According to ML-HSE06 hybrid DFT, Ca3Ga3NbSi2O14 (space group P321) has an electronic permittivity of 3.22.